These calculated values have been blurred a little, so none is exact

Calculations on the Re_W-V_W complex in bulk 2H-WS2 with approximate HSE06 (remark: Re_W–v_W(-3) may not be converged; the donor level of Re_W is probably too deep; v_W(-3) may not be converged) yield a Fermi-level-dependent binding energy at the conduction band's bottom of 1.25 eV.

With approximate HSE06, we obtain for the nearest-neighbour pair of a single N atom replacing B and B occupying one N site in bulk hexagonal BN a ε(0/-2) above the valence band maximum of 3 eV.

With approximate HSE06, we obtain for the C-on-O substitution next to a single Mg atom replacing Ga in beta-Ga2O3 (space group C2/m) (remark: the host may rearrange around C_O–Mg_Ga(+3)) a reaction energy gain for C_O(+4) + Mg_Ga(-1) → C_O–Mg_Ga(+3) of 0.68 eV.

With approximate HSE06, we obtain for the Al_C-O_C complex in C (space group Fd-3m) (remark: Al_C–O_C(-3) may not be converged; at or just beyond a band edge in HSE06) a transition level below conduction band (-2/-3) of 0.09 eV.

With approximate r2SCAN, we obtain for B in interstitial configuration in charge state +3 in AlN (wurtzite) an energy barrier for diffusion (excluding formation) (within the (0 0 1) plane) of 1.16 eV.

Calculations on one Mg atom in place of a host Sc atom paired with Zr occupying one Sc site at nearest-neighbour distance in bixbyite Sc2O3 with approximate HSE06 yield a binding energy for Mg_Sc(-1) + Zr_Sc(-1) → Mg_Sc–Zr_Sc(-2) of 0.12 eV.

With approximate HSE06, we obtain for interstitial Cu carrying total charge +2 in Al2O3 (space group R-3c) (corundum, unpaired electrons: 1) a migration barrier (in all three dimensions) of 1.85 eV.

Calculations on substitutional Cl on the S sublattice next to Cl replacing a S atom in 2H-MoS2 with approximate HSE06 (remark: at or just beyond a band edge in HSE06) yield a position of the 0/-1 level above the VBM of 1.55 eV.

Calculations on F occupying one O site adjacent to the H interstitial in litharge-type SnO with approximate HSE06 yield a neutral complex dissociation energy of 0.71 eV.

Calculations on the Zn monovacancy immediately neighbouring Cl substituting for O in wurtzite ZnO with approximate HSE06 yield a +1/0 ionization level above the VBM of 0.21 eV.

Calculations on the nearest-neighbour pair of F substituting for O and an empty La lattice site in A-La2O3 with approximate HSE06 (remark: F_O–v_La can rearrange into a lower defect) yield a fixed-charge binding energy (q = -2) of 0.86 eV.

With approximate HSE06, we obtain for a complex of Lu on the Hf site and a missing O atom in monoclinic HfO2 a ε(0/-1) referenced to the valence band edge of 4.91 eV.

With approximate HSE06, we obtain for the 1NN complex of an extra O atom between lattice sites with Si substituting for Hf in HfZrO4 (space group Pc) (an ordered alloy) a charge-conserving binding energy for Si_Hf(0) + O_i(-2) → Si_Hf–O_i(-2) of 0.86 eV.

With approximate r2SCAN, we obtain for Ni migration by the interstitial mechanism in GeO2 (space group P3121) (α-quartz, charge +1, unpaired electrons: 1) a hopping barrier for long-range diffusion (along [0 0 1]) of 0.39 eV.

Calculations on zinc on the tin site beside zinc substituting for tin in rutile SnO2 (space group P42/mnm) with approximate HSE06 (remark: the host may rearrange around Zn_Sn–Zn_Sn(-2)) yield a thermodynamic charge transition level (-2/-3) from the valence band of 2.5 eV.

Calculations on a vacancy of Ti next to interstitial H in anatase TiO2 (space group I41/amd) with approximate HSE06 (remark: the host may rearrange around v_Ti–H_i(+1); the host may rearrange around v_Ti(0)) yield a complex binding energy for total charge +1 of 0.8 eV.